Estimates, from a fitted model

For each compound: ML-estimated formation enthalpy [eV/at.]; ML-estimated thermal conductivity [W/m·K]; ML-estimated incompressibility [GPa]; ML-estimated Young's modulus [GPa]
H6IrTb = -0.45 3.29 74 100
Al2O19Sc6Yb2Zr2 = -3.8 3.00 180 250
YGa1.97C0.03 = -0.70 18.5 76 140
AgClH2O = -0.8 0.80 29 21
GeRh8 = -0.14 31.6 250 290
NaErF4 = -4.0 4.20 76 80
H4I2O2Sr = -1.4 1.10 21 25
Br3Sc = -2.0 1.70 15 26
AgO6VW = -1.9 1.36 80 74
Ge50Mn23 = -0.06 10.7 90 150
Gd3InS6 = -1.9 1.16 79 80
BN2Sc = -1.5 20.2 160 210
Cl2Sb = -0.79 1.11 18 22
Gd2Sb (I4/mmm) = -1.0 6.1 59 80
MnSe0.85S0.15 = -0.8 2.20 52 50
Cl2Ta = -1.3 4.66 30 47
In0.92Pd1.08 = -0.63 34.9 120 110
CoGd2O4 = -3.0 2.78 140 160
F6K2LiSc = -3.6 2.50 46 69
Ba2Bi3I13 = -0.9 0.311 13 18
ScFe = -0.16 21.6 100 110
Sr0.06Na0.94I = -1.5 1.17 16 21
Pt3S4 = -0.37 18.9 90 100
Zr0.15Ta0.85B2 = -0.73 68 310 546
As3LaRb6 = -0.66 0.58 19 20
Ti0.6Nb0.4O0.0018 = -0.04 11.5 130 71
Ru3C = 0.07 20.4 310 330
CoAgS2 = -0.39 3.50 90 80
Sm2Nb2O7 = -3.4 2.13 160 190
Sr4AsSbO = -1.8 1.11 48 75
Cl4K6O = -2.0 1.30 20 27
Cl6KP (No. 148) = -1.1 1.00 11 14